Machine-learning estimates, not calculations

cubic V3Ge(111)/orthorhombic CsCuO(110) interface | ML-r2SCAN+rVV10 (remark: this method failed a lab check: work of separation) | W_sep: 0.6 J/m²
rhombohedral Zr3O(0001)/orthorhombic GeS(100) interface | ML-r2SCAN+rVV10 (remark: this method failed a lab check: work of separation) | W_sep: 3 J/m²
hexagonal Ho(0001)/cubic BaMoO3(111) interface | ML-r2SCAN+rVV10 | W_sep: 3.2 J/m²
C15 NdPt2(110)/monoclinic ZrTe3(10-1) interface | ML-r2SCAN+rVV10 | W_sep: 1.8 J/m²
TiAl(101) coating on corundum-structured In2O3(11−20) | ML-r2SCAN+rVV10 (remark: this method failed a lab check: a work of adhesion's change between two substrates) | W_sep: 3.3 J/m²
monoclinic Pt6Si5(001)/cubic CoSi(111) interface | ML-r2SCAN+rVV10 | W_sep: 3.9 J/m²
tetragonal BaMoO4(101)/tetragonal ScPO4(100) interface | ML-r2SCAN+rVV10 | W_sep: 0.6 J/m²
rhombohedral Y2C(0001)/orthorhombic PtF4(010) interface | ML-r2SCAN+rVV10 (remark: this method failed a lab check: work of separation) | W_sep: 7.6 J/m²
hexagonal TaSi2(10-10)/cubic RbBr(100) interface | ML-r2SCAN+rVV10 (remark: this method failed a lab check: work of separation) | W_sep: 0.7 J/m²
fcc Cu(100)/cubic LuNiSb(110) interface | ML-r2SCAN+rVV10 (remark: this method failed a lab check: work of separation) | W_sep: 2.6 J/m²
hexagonal NiSb(10-10)/triclinic HfZrO4(001) [baddeleyite (001)] interface | ML-r2SCAN+rVV10 (remark: this method failed a lab check: work of separation) | W_sep: 0.5 J/m²
tetragonal Nb4N5(100)/monoclinic MgV2O6(10-1) interface | ML-r2SCAN+rVV10 (remark: this method failed a lab check: work of separation) | W_sep: 1.7 J/m²
antiperovskite Na3OCl(110)/cubic Li2Te(110) interface | ML-r2SCAN+rVV10 | W_sep: 0.8 J/m²
cubic ScPd3(110)/monoclinic Ti8Se3(20-1) interface | ML-r2SCAN+rVV10 | W_sep: 4.3 J/m²
tetragonal ZrAl3(001)/CrB-type TaB(010) interface | ML-r2SCAN+rVV10 | W_sep: 4.1 J/m²
kesterite Cu2ZnGeTe4(001)/cubic SrTiO3(100) interface | ML-r2SCAN+rVV10 | W_sep: 0.9 J/m²
cubic YIr2(110)/orthorhombic SrRuO3(100) interface | ML-r2SCAN+rVV10 | W_sep: 3.3 J/m²
tetragonal Y2BiO2(001)/spinel MgIn2S4(100) interface | ML-r2SCAN+rVV10 (remark: this method failed a lab check: work of separation) | W_sep: 2.8 J/m²
cubic CuCl(110)/half-Heusler NbFeSb(110) interface | ML-r2SCAN+rVV10 | W_sep: 1.4 J/m²
Ru(0001) on N-ended TaN(10−12) (tungsten carbide structure) | ML-r2SCAN+rVV10 (remark: this method has passed no lab check, and failed one on pairs that react) | W_sep: 2.8 J/m²
Ta(110) coating on CoSi2(111) | ML-r2SCAN+rVV10 (remark: this method has passed no lab check, and failed one on pairs that react) | W_sep: 4.4 J/m²
tetragonal Zr3Si(100)/CsCl-type HoHg(110) interface | ML-r2SCAN+rVV10 | W_sep: 2.7 J/m²
P63/mmc CuScO2(10-10) on P63mc ZnO(0001)A | ML-r2SCAN+rVV10 | W_sep: 1.7 J/m²
antifluorite K2S(111)/rhombohedral Bi2Te2Se(0001) interface | ML-r2SCAN+rVV10 | W_sep: 0.2 J/m²
cubic Mo3Ga(100)/chalcopyrite CuBS2(101) interface | ML-r2SCAN+rVV10 (remark: this method failed a lab check: work of separation) | W_sep: 2.7 J/m²
R-3m RbHoSe2(10-14) on F-43m ZnTe(110) | ML-r2SCAN+rVV10 | W_sep: 0.4 J/m²
Pd(001) coating on TiAl-terminated Ti3AlN(111) | ML-r2SCAN+rVV10 (remark: this method has passed no lab check, and failed one on pairs that react) | W_sep: 5.2 J/m²
P42/mnm TaO2(110) on Im-3m Cr(100) | ML-r2SCAN+rVV10 | W_sep: 2.3 J/m²
tetragonal Nb5Se4(110)/orthorhombic PdGe(101) interface | ML-r2SCAN+rVV10 | W_sep: 1.4 J/m²
P-AuBr(001)/β-YSF(10-10) interface | ML-r2SCAN+rVV10 | W_sep: 0.1 J/m²
hexagonal Zr5Ge3(0001)/rhombohedral PtTe(0001) interface | ML-r2SCAN+rVV10 | W_sep: 2 J/m²
Cu(001) coating on ZrSi(111) | ML-r2SCAN+rVV10 (remark: this method has passed no lab check, and failed one on pairs that react) | W_sep: 2.9 J/m²